A nitrogen-for-sulfur substitution in triclinic Fr2Al2Ag2SeS6 (P-1) was studied in ML-DD-RSH-CAM (remark: further charges may be stable), where its acceptor ionization energy (0/-) equals 1.7 eV.
Within ML-r2SCAN+rVV10, tetragonal Cs7Rb22SnH31 (I4/mmm) is found to have a ΔH_f of -0.3 eV/atom.
Within an ML model of a dielectric-dependent hybrid + SOC, the BiAlO3–CaTiO3 heterointerface, (001) orientation, at the in-plane lattice constant of CaZrO3 (remark: this method failed a lab check) is found to have an E_c(second layer) - E_c(first layer) of 0.5 eV.
Within ML-r2SCAN+rVV10, Ge20.8Ta7.8Te2.3Sr1.6O67.4 glass (remark: a learned potential made the glass) is found to have a formation energy per atom of -2.1 eV/atom.
Ir at infinite dilution in fcc copper was studied in ML-r2SCAN meta-GGA, where its ΔH_sol (elemental solute reference) equals 0.3 eV.
Hg0.5625Zn0.4375S/GaAs0.0625P0.8125Sb0.125 on Hg0.5625Zn0.4375S(110) was studied in ML-HSE06 + SOC (remark: this method failed a lab check), where its E_v(first layer) - E_v(second layer) equals -0.9 eV.
monoclinic AlCr2O7 (P2/c) was studied in ML-r2SCAN meta-GGA, where its predicted E_gap equals 0.1 eV.
R-3m B6P(10-11) on Pnma CaTiO3(001), fit 2 was studied in ML-r2SCAN+rVV10 with HSE06 band edges, where its E_v(film) - E_v(substrate) equals 2.5 eV.
Within ML-r2SCAN with hybrid band edges, a Sr0.7Al0.3O0.84N0.21 gate dielectric on GaN (remark: a learned potential made the glass; this method failed a lab check) is found to have an E_c(insulator) - E_c(semiconductor) of 0.9 eV.
F-43m CdTe(100) on F-43m CdS(111)B, fit 3 was studied in ML-r2SCAN+rVV10 (remark: this method failed a lab check), where its interface separation energy equals 1.5 J/m2.
Within ML-r2SCAN meta-GGA, a dilute Co solute in W (Im-3m) is found to have a ΔH_sol (elemental solute reference) of 1.2 eV.
amorphous SiO2/HfO2 with an oxide layer of Bi, at 10.9×10¹⁴ cations/cm² was studied in ML-r2SCAN meta-GGA (remark: a learned potential made the glass; this method failed a lab check; the HfO2 is largely crystalline), where its threshold voltage shift equals -0.72 V.